{"compound": "TaSeS2", "space_group": "Pnma", "system": "interchange of one Ta atom and one Se atom, charge: 0", "method": "ML-r2SCAN+rVV10", "energy to exchange two nearby atoms [eV]": 4.15}